Calculated results with some random noise added

1. iridium (Ir), Ir-vacancy-assisted migration of Ir-site Zn: approximate r2SCAN meta-GGA migration barrier for 3D percolation 2.27 eV
2. rhombohedral yttrium oxyfluoride, Y-vacancy-assisted migration of Y-site Zr, -2 charge state: approximate r2SCAN meta-GGA (remark: In r2SCAN the search met a form with two or more host atoms on other elements' sites, 3.0 eV under the path's top) barrier to migration along the (0 0 1) plane 3.42 eV
3. β-silicon nitride, diffusion of interstitial Ar, neutral: approximate r2SCAN meta-GGA ΔEm ([0 0 1] direction) 0.3 eV
4. rhombohedral lithium tantalate, O-vacancy-assisted migration of O-site N, +1 charge state: approximate HSE06 hybrid DFT barrier to migration along the (0 0 1) plane 1.76 eV
5. rocksalt tantalum carbide, Ta-vacancy-assisted migration of Ta-site Ni: approximate r2SCAN meta-GGA migration barrier for 3D percolation 3.31 eV
6. tetragonal strontium titanate, diffusion of interstitial S, neutral: approximate r2SCAN meta-GGA migration barrier for 3D percolation 0.8 eV
7. bixbyite yttrium oxide, Y-vacancy-assisted migration of Y-site Si, -2 charge state: approximate HSE06 hybrid DFT migration barrier for 3D percolation 2.44 eV
8. aluminum nitride (AlN), diffusion of interstitial Si, +4 charge state: approximate r2SCAN meta-GGA (remark: r2SCAN's barrier changed by +0.40 eV from the smaller supercell to the larger, so it may not be converged in the cell's size) barrier to migration along the (0 0 1) plane 2.27 eV
9. nickel (Ni), Ni-vacancy-assisted migration of Ni-site Sn: approximate r2SCAN meta-GGA migration barrier for 3D percolation 1.28 eV
10. wurtzite beryllium oxide, diffusion of interstitial Ta, +2 charge state, unpaired electrons: 1: approximate r2SCAN meta-GGA barrier to migration along the (0 0 1) plane 2.02 eV
11. aluminum (Al), Al-vacancy-assisted migration of Al-site Ta: approximate r2SCAN meta-GGA migration barrier for 3D percolation 2.73 eV
12. gallium nitride (GaN), Ga-vacancy-assisted migration of Ga-site Ge, -2 charge state: approximate HSE06 hybrid DFT barrier to migration along the (0 0 1) plane 2.41 eV
13. GeO2 in P3121, B migration by the interstitial mechanism, α-quartz, charge +3: approximate r2SCAN meta-GGA (remark: r2SCAN's barrier changed by +0.32 eV from the smaller supercell to the larger, so it may not be converged in the cell's size) ΔEm ([0 0 1] direction) 0.91 eV
14. rutile tin dioxide, Sn-vacancy-assisted migration of Sn-site Hf, -4 charge state: approximate r2SCAN meta-GGA (remark: r2SCAN's barrier changed by -0.36 eV from the smaller supercell to the larger, so it may not be converged in the cell's size) ΔEm ([0 0 1] direction) 3.61 eV
15. GaP in F-43m, Hf migration by the vacancy mechanism, zinc-blende, on Ga's site, paired with a vacancy of Ga, charge -2: approximate r2SCAN meta-GGA migration barrier for 3D percolation 2.4 eV
16. InGaZnO4 in P2/m, Cr migration by the interstitial mechanism, ordered crystalline, charge +3, unpaired electrons: 3: approximate HSE06 hybrid DFT (remark: r2SCAN's barrier changed by +0.41 eV from the smaller supercell to the larger, so it may not be converged in the cell's size) ΔEm ([0 1 0] direction) 1.61 eV